Surrogate-model predictions

Crystal & Method & Remark & Ideal work of separation [J/m²] \\
\hline
Cmc2$_{1}$ barium magnesium fluoride (010) covered by F$\bar{4}$3m cadmium sulfide (110) & surrogate r2SCAN+rVV10 & - & 0.7 \\
Pnnm CrB4(001) on Pnnm FeSe2(010) & surrogate r2SCAN+rVV10 & this method failed a lab check: work of separation & 2.1 \\